Properties predicted by machine learning for materials that may not exist:

ML-DFT (r2SCAN) run on trigonal AgTa(AsO4)2 (space group P-3m1, no. 164) finished: cohesive energy = 4.94 eV/atom
ML-DFT (r2SCAN) run on orthorhombic BaLaIn2RhO7 (space group Fmm2, no. 42) finished: cohesive energy = 5.26 eV/atom
ML-DFT (r2SCAN) run on triclinic KBa4Bi3IF19 (space group P1, no. 1) finished: cohesive energy = 4.42 eV/atom
ML-DFT (r2SCAN) run on trigonal Ba3Al2Ge4O14 (space group P321, no. 150) finished: cohesive energy = 5.62 eV/atom